These calculated values have been blurred a little, so none is exact

approximate HSE06 gives a vacancy left by a missing P atom and Sn at a site normally held by In on neighbouring sites in zinc-blende InP a binding energy (positive if they attract) (between neutral defects) of 1.15 eV. approximate HSE06 gives the Cl_C-Ti_Si pair in 4H-SiC an energy gain upon Cl_C(-1) + Ti_Si(0) → Cl_C–Ti_Si(-1) of 1.47 eV. approximate HSE06 gives Pt on Si's site next to interstitial Li in c-Si a reaction energy gain for Pt_Si(-1) + Li_i(+1) → Pt_Si–Li_i(0) of 0.64 eV. approximate HSE06 gives a nearest-neighbor pair of interstitial H and Be replacing a C atom in cubic diamond (C) a binding energy (positive if they attract) (between neutral defects) of 4.56 eV. approximate HSE06 predicts that the 1NN complex of Al substituting for Si with substitutional F on the O site in zircon (ZrSiO4) has a reaction energy gain for Al_Si(-1) + F_O(+1) → Al_Si–F_O(0) of 1.12 eV. approximate HSE06 gives C on S's site next to a vacancy of W in 2H-WS2 in P63/mmc (remark: v_W(-3) may not be converged) a binding energy (positive if they attract) (Fermi level at the conduction band's bottom) of 0.46 eV. approximate HSE06 gives a complex of niobium replacing a hafnium atom and substitutional strontium on the hafnium sublattice in monoclinic HfO2 a binding energy (positive if they attract) (Nb_Hf(-1) + Sr_Hf(-2) → Nb_Hf–Sr_Hf(-3)) of -0.53 eV. approximate HSE06 predicts that the N_O-F_i pair in crystalline InGaZnO4, with Ga and Zn ordered in rows (remark: N_O–F_i(0) can rearrange into a lower defect; the host may rearrange around N_O–F_i(0); N_O–F_i can rearrange into a lower defect; F_i can rearrange into a lower defect) has a binding energy of the neutral pair of 1.45 eV. approximate HSE06 gives the 1NN complex of the Be-on-Ga substitution with As at a site normally held by N in wurtzite GaN (remark: As_N–Be_Ga(+4) can rearrange into a lower defect; As_N–Be_Ga(+4) has rearranged away from the named sites; As_N–Be_Ga(+4) may not be converged; As_N–Be_Ga can rearrange into a lower defect) a binding energy (positive if they attract) (As_N(+1) + Be_Ga(0) + 3 h⁺ → As_N–Be_Ga(+4)) of 2.99 eV. approximate HSE06 gives a nearest-neighbor pair of the In vacancy and Sn in place of one In atom in bixbyite In2O3 (remark: the host may rearrange around Sn_In–v_In(+2); the host may rearrange around v_In(+1)) a binding energy of the +2 complex of 0 eV. approximate HSE06 predicts that the F_O substitutional defect adjacent to a single Si atom replacing Zr in monoclinic ZrO2 has a binding energy with pair and constituents neutral of 0.91 eV. approximate HSE06 gives a sodium interstitial beside a nitrogen atom occupying an oxygen site in α-quartz SiO2 a binding energy (positive if they attract) (between neutral defects) of 5.5 eV. approximate HSE06 gives a single Ge atom replacing Al immediately neighbouring a vacancy on the O sublattice in α-Al2O3 (remark: Ge_Al–v_O can rearrange into a lower defect) an energy released by the reaction Ge_Al(+1) + v_O(0) → Ge_Al–v_O(+1) of 1.88 eV. approximate HSE06 gives the Ti-on-Mg substitution with the O monovacancy as its nearest neighbour in rock-salt MgO a fixed-charge binding energy for Ti_Mg(0) + v_O(0) + e⁻ → Ti_Mg–v_O(-1) of 1.02 eV. approximate HSE06 gives one C atom in place of a host N atom adjacent to a single Si atom replacing B in h-BN in P63/mmc a binding energy, neutral complex from neutral partners of 2.72 eV. approximate HSE06 gives a nearest-neighbor pair of Sc replacing a Hf atom and Sc on the Hf site in HfZrO4 in Pc (an ordered alloy) a binding energy (positive if they attract) (Sc_Hf(0) + Sc_Hf(0) → Sc_Hf–Sc_Hf(0)) of 1.37 eV. approximate HSE06 predicts that the Al_Si-N_O pair in HfSiO4 in I41/amd has a binding energy (positive if they attract) (Fermi level at mid-gap) of -0.89 eV. approximate HSE06 gives S on Ge's site next to Sn on Ge's site in germanium a binding energy (positive if they attract) (S_Ge(+1) + Sn_Ge(0) → S_Ge–Sn_Ge(+1)) of 0.16 eV. approximate HSE06 gives a nearest-neighbor pair of substitutional germanium on the yttrium sublattice and calcium at an yttrium site in cubic Y2O3 in Ia-3 (remark: some electrons of Ca_Y–Ge_Y(-3) may be the host's own; some electrons of Ge_Y(-2) may be the host's own) a binding energy of the -3 complex of -0.58 eV. approximate HSE06 gives substitutional P on the Te sublattice paired with the Zn vacancy in sphalerite ZnTe (remark: P_Te–v_Zn can rearrange into a lower defect) a binding energy (positive if they attract) (P_Te(-1) + v_Zn(0) → P_Te–v_Zn(-1)) of 0.19 eV. approximate HSE06 gives the V_As defect directly beside the V_Ga defect in zinc-blende GaAs (remark: v_As can rearrange into a lower defect; v_Ga can rearrange into a lower defect) a binding energy (attraction positive) for v_As(+1) + v_Ga(-1) → v_As–v_Ga(0) of 1.91 eV. approximate HSE06 gives an O atom occupying a P site paired with a V_Ga vacancy in zinc-blende GaP in F-43m (remark: v_Ga can rearrange into a lower defect) a binding energy (positive if they attract) (O_P(+1) + v_Ga(-2) → O_P–v_Ga(-1)) of 2.67 eV. approximate HSE06 gives a complex of C substituting for S and Se on the S site in 2H-MoS2 in P63/mmc a binding energy, neutral complex from neutral partners of 0.44 eV. approximate HSE06 gives a nearest-neighbor pair of O substituting for N and a F atom occupying an O site in sinoite (Si2N2O) a binding energy (Fermi level at mid-gap) of 0.93 eV.